Estimates from a network trained on simulations for real and hypothetical materials (not calculations):

[ML-r²SCAN] CoS4 (Pnnm), S and Co on each other's sites, charge: 0: formation energy of a pair of neighbouring anti-site defects = 3.01 eV
[ML-r²SCAN] CaHf2O5 (P-1), Ca and Hf on each other's sites, charge: 0: formation energy of a pair of neighbouring anti-site defects = 1.45 eV
[ML-r²SCAN+rVV10] Hg2S (P4/nmm), S and Hg on each other's sites, charge: 0: formation energy of a pair of neighbouring anti-site defects = 2.09 eV
[ML-r²SCAN] Y2AlSi3 (Fmmm, orthorhombic), interchange of one Al atom and one Y atom, charge: 0: formation energy of a pair of neighbouring anti-site defects = 2.56 eV
[ML-r²SCAN] BeSn3 (I41/acd, tetragonal), interchange of one Be atom and one Sn atom, charge: 0: formation energy of a pair of neighbouring anti-site defects = 1.53 eV
[ML-r²SCAN] CaLaNi8B2 (P6/mmm, hexagonal), interchange of one Ca atom and one B atom, charge: 0: formation energy of a pair of neighbouring anti-site defects = 3.58 eV
[ML-r²SCAN] Mg2HgTe3 (Fdd2, orthorhombic), interchange of one Hg atom and one Mg atom, charge: 0: formation energy of a pair of neighbouring anti-site defects = 0.03 eV
[ML-r²SCAN] SrAu2Sb2 (P4/nmm, tetragonal), interchange of one Au atom and one Sb atom, charge: 0: formation energy of a pair of neighbouring anti-site defects = 1.01 eV